crystal  symmetry  case  method  remark  result
Ba3ScBi3  Cmce  Zr on Sc's site  an ML model of the study of a defect (r2SCAN+rVV10, against HSE06's band edges, with one trapped carrier's self-interaction removed)  further charges may be stable  mid-gap defect formation energy in the most favourable chemical-potential limit 0.59 eV
YGaO3  P-4n2, no. 118  interstitial fluorine atom  an ML model of the study of a defect (r2SCAN, against HSE06's band edges)  further charges may be stable  mid-gap defect formation energy in the most favourable chemical-potential limit 1.94 eV
gallium monoxide (GaO)  I4/mmm, no. 139  interstitial sulfur atom  an ML model of the study of a defect (r2SCAN, against HSE06's band edges)  further charges may be stable  mid-gap defect formation energy in the most favourable chemical-potential limit 3.63 eV
Li5AlO4  Pbca  Cl on O's site, in the growth that favours it most  ML-r2SCAN with HSE06 band edges  further charges may be stable  energy of defect formation with the Fermi level at the gap centre 0.87 eV